Machine-learning estimates, not calculations

Within estimated r2SCAN+rVV10, Pnna GeAsSe(001) on Fm-3m LiF(100) is found to have a work of separation per unit area of 0.2 J/m^2.
Within estimated r2SCAN+rVV10, Cmcm ScGe(010) on P41212 SiO2(100) (remark: this method failed a lab check: work of separation) is found to have a work of separation per unit area of 2.4 J/m^2.
tetragonal CoPt(100) with a tetragonal WSi2(001) overlayer was studied in estimated r2SCAN+rVV10, where its work of separation per unit area equals 4.6 J/m^2.
Within estimated r2SCAN+rVV10, cubic Cu(100) with a tetragonal IrO2(100) overlayer is found to have a work of separation per unit area of 2.6 J/m^2.